Estimated by a model fitted to DFT

1. PdCoO₂(0001)/Sb(011̄5) interface: ML-predicted r²SCAN+rVV10 work of separation 2.96 J/m2
2. Ga(010)/SiO₂(001) (α-cristobalite structure) interface: ML-predicted r²SCAN+rVV10 (remark: this method failed a lab check: a work of adhesion's change between two substrates) work of separation 1.6 J/m2
3. B₆P(011̄2)/CaNb₂O₄(010) interface: ML-predicted r²SCAN+rVV10 work of separation 1.31 J/m2
4. Ru(0001)/LaScO₃(001) (orthorhombic perovskite type) interface: ML-predicted r²SCAN+rVV10 (remark: this method failed a lab check: a work of adhesion's change between two substrates) work of separation 1.76 J/m2
5. SrMg(111)/BaMgF₄(010) interface: ML-predicted r²SCAN+rVV10 (remark: this method failed a lab check: work of separation) work of separation 0.5 J/m2
6. SrTl(100)/SrHBr(001) interface: ML-predicted r²SCAN+rVV10 (remark: this method failed a lab check: work of separation) work of separation 0.41 J/m2
7. Ru(0001)/V₂C(110) (ζ-Fe2N type) interface: ML-predicted r²SCAN+rVV10 (remark: this method has passed no lab check, and failed one on pairs that react) work of separation 5.24 J/m2
8. I4/mmm VNi3(112) on I4/mcm Hf2Si(101): ML-predicted r²SCAN+rVV10 work of separation 4.35 J/m2
9. Fd-3m SrPd2(111) on Cmc21 Zn2PN3(100): ML-predicted r²SCAN+rVV10 (remark: this method failed a lab check: work of separation) work of separation 1.47 J/m2
10. Nb₅Si₃(101)/K₂SO₄(100) interface: ML-predicted r²SCAN+rVV10 (remark: this method failed a lab check: work of separation) work of separation 0.78 J/m2
11. NiGe(011)/TiO(201) interface: ML-predicted r²SCAN+rVV10 work of separation 2.53 J/m2
12. Fm-3m Pd(100) on I4/m Ga2Te5(101): ML-predicted r²SCAN+rVV10 (remark: this method failed a lab check: work of separation) work of separation 2.6 J/m2
13. TbTe(100)/Ca₂AsI(101̄4) interface: ML-predicted r²SCAN+rVV10 (remark: this method failed a lab check: work of separation) work of separation 0.84 J/m2
14. V₃Sb(100)/AcOCl(001) interface: ML-predicted r²SCAN+rVV10 (remark: this method failed a lab check: work of separation) work of separation 0.48 J/m2
15. NbP(001)/A15 W(100) interface: ML-predicted r²SCAN+rVV10 work of separation 4.85 J/m2
16. TaB(010)/NbTe₂(201̄) interface: ML-predicted r²SCAN+rVV10 work of separation 2.55 J/m2